This document contains no calculations or measurements, only machine-learned estimates of what each named method would give. Some random noise has been added.

As for interstitial N next to interstitial W in zinc-blende SiGe (F-43m, an ordered alloy), the pair binding energy (neutral defects, positive means attraction) with ML-estimated HSE06 hybrid DFT comes out at 1.36 eV.
If ML-estimated HSE06 hybrid DFT is used for a cluster of two Se and two As substituted next to a vacancy in diamond-cubic Ge (Fd-3m, #227) (remark: all defects neutral), the resulting overall binding energy is about 7.93 eV.
Density functional theory with ML-estimated HSE06 hybrid DFT puts the pairing energy for neutral pair from neutral constituents (positive means attraction) for a defect pair of a vanadium substitutional and a Ti interstitial in diamond cubic Si at 2.1 eV.
The ML-estimated HSE06 hybrid DFT data give the pair binding energy for neutral pair from neutral constituents (positive = bound) for vanadium at a substitutional site next to a H interstitial in Ge as about 1.5 eV.
We consider P on Ge's site next to interstitial Pt in diamond-cubic Ge (Fd-3m), for which the ML-estimated HSE06 hybrid DFT E_b (neutral pair from neutral constituents, energy released on pairing) is 0.3 eV.
[ML-estimated HSE06 hybrid DFT] The pairing energy (neutral defects, isolated defects minus complex) for tungsten on a lattice site next to an interstitial tantalum atom in silicon is about 2.41 eV.
In this work, the binding energy (positive if they attract) (between neutral defects) for the complex formed by vanadium incorporated on the Ge sublattice and S incorporated on the Ge sublattice in zincblende Si<sub>0.5</sub>Ge<sub>0.5</sub> (long-range-ordered alloy) at the ML-estimated HSE06 hybrid DFT level is 1.0 eV.
As for a pair made of vanadium replacing Si and Sr replacing Ge in zincblende Si0.5Ge0.5 (an ordered alloy), the binding energy of the complex (positive if bound) for neutral defects with ML-estimated HSE06 hybrid DFT comes out at about 3.41 eV.
Here the trap binding energy (last interstitial only, all species neutral, positive if trapped) for a single C interstitial trapped by a vacancy whose nearest neighbours include three Zn in Si-I is given by ML-estimated HSE06 hybrid DFT as 3.2 eV.
The ML-estimated HSE06 hybrid DFT functional places the complex binding energy (> 0 is attractive) for neutral pair from neutral constituents for a Ba–Ga defect pair (Ba(Ge)–Ga(Ge)) in zinc blende GeSi (compositionally ordered alloy) at 0.94 eV.
With the ML-estimated HSE06 hybrid DFT functional, the capture energy (drop in energy on adding one neutral interstitial to the neutral cluster) for the dopant-decorated vacancy TeV in diamond cubic Si (Fd-3m) after capturing an extra Cl atom between lattice sites works out to 3.8 eV.
The ML-estimated HSE06 hybrid DFT prediction for the binding energy (positive if they attract) (between neutral defects) of the Sb(Si)-Coᵢ complex in diamond cubic silicon (Fd3̄m) is about 0.67 eV.
